Machine-learning estimates, not calculations

monoclinic ZrO2, yttrium-iron pair (Y_Zr–Fe_Zr) by ML-predicted HSE06 => binding energy Eb (positive means attraction) for neutral pair from neutral constituents 0.86 eV
HfO2 (Pca21), Co migration by the interstitial mechanism, polar orthorhombic, charge +2 by estimated r2SCAN => migration barrier 2.74 eV
ordered crystalline InGaZnO4, phosphorus hopping between interstitial positions, 1+ charge state by surrogate HSE06 => migration barrier 1.28 eV
diamond cubic Si, palladium-aluminum pair (Pd_Si–Al_Si) by ML-estimated HSE06 => binding energy Eb (positive means attraction) for neutral pair from neutral constituents 1.27 eV
HfZrO4 (Pc), Mn on Zr's site next to W on Hf's site, an ordered alloy by surrogate HSE06 (remark: shallow levels aren't counted) => (3-/2-) defect level below the bottom of the conduction band 1.02 eV
zinc-blende GaAs (F-43m, #216), lanthanum-carbon pair (La_Ga–C_As) by estimated HSE06 => binding energy Eb (positive means attraction) for EF at midgap 0.39 eV
4H-SiC, complex of vanadium in an interstitial position and a vanadium-on-silicon substitution by ML-predicted HSE06 => binding energy Eb (positive means attraction) for neutral pair from neutral constituents 2.12 eV
β-Ga2O3 (C2/m), P on Ga's site next to P on O's site by ML-HSE06 (remark: shallow levels aren't counted) => (3+/5+) defect level above the top of the valence band 1.39 eV
α-quartz SiO2 (P3_221, #154), sodium-beryllium pair (Na_i–Be_i) by ML-estimated HSE06 (remark: shallow levels aren't counted) => (-/+) defect level above the top of the valence band 6.78 eV
w-AlN, strontium-indium pair (Sr_Al–In_Al) by ML-HSE06 (remark: shallow levels aren't counted) => (+/2+) defect level above the top of the valence band 0.04 eV
hexagonal GaN, nickel-iodine pair (Ni_i–I_N) by ML-estimated HSE06 => binding energy Eb (positive means attraction) for I_N^{2+} + Ni_i^{2+} → (I_N-Ni_i)^{4+} -1.58 eV
alpha-Al2O3 (R-3c), La on Al's site next to interstitial Na by ML-predicted HSE06 => binding energy Eb (positive means attraction) for La_Al^{2+} + Na_i^{+} → (La_Al-Na_i)^{3+} -0.29 eV
wurtzite BeO (P6_3mc, #186), nitrogen-chlorine pair (N_i–Cl_O) by ML-estimated HSE06 => binding energy Eb (positive means attraction) for neutral pair from neutral constituents 6.39 eV
fcc Al, vacancy-mediated bismuth diffusion on the aluminum sublattice by ML-predicted r2SCAN => migration barrier 0.97 eV
sphalerite ZnTe, zinc-carbon pair (Zn_i–C_Zn) by ML-HSE06 => binding energy Eb (positive means attraction) for C_Zn^{0} + Zn_i^{2+} → (C_Zn-Zn_i)^{2+} 1.17 eV
cubic CdTe, tungsten-chlorine pair (W_Cd–Cl_Te) by estimated HSE06 => binding energy Eb (positive means attraction) for Cl_Te^{+} + W_Cd^{0} → (Cl_Te-W_Cd)^{+} 0.45 eV
anatase TiO2, tellurium hopping between interstitial positions, 2+ charge state by ML-estimated r2SCAN => migration barrier 1.12 eV
rutile SnO2, titanium-beryllium pair (Ti_Sn–Be_Sn) by estimated HSE06 (remark: shallow levels aren't counted) => (-/0) defect level above the top of the valence band 1.17 eV